Output of a DFT surrogate for real and hypothetical materials (not calculations).

ML-r2SCAN+rVV10 gives Mn2Rb2I3Cl3 (P-1) a bulk modulus of 17.7 GPa.
ML-r2SCAN gives TiNiNa2O4 (Cc) a bulk modulus of 122 GPa.
ML-r2SCAN gives Al2PdHf2 (P4/mbm) a bulk modulus of 139 GPa.
ML-r2SCAN gives platinum(II) sulfide (P4_2/mbc) a bulk modulus of 149 GPa.
ML-r2SCAN predicts that Rb2Cs2TiSiF12 (P-3m1) has a bulk modulus of 24.4 GPa.
ML-r2SCAN gives NaTl3F8 (C222) a bulk modulus of 37.7 GPa.
ML-r2SCAN gives Pt9Pd4Hf2 (Cmmm) a bulk modulus of 230 GPa.
ML-r2SCAN+rVV10 gives AuTl4O (Pm-3m) a bulk modulus of 46.6 GPa.